Properties predicted by machine learning for possibly hypothetical materials (not first-principles results):

Li4Sc9Pa10C9BrCl10 (P21/c)
functional: ML-r²SCAN
shear modulus μ: 36 GPa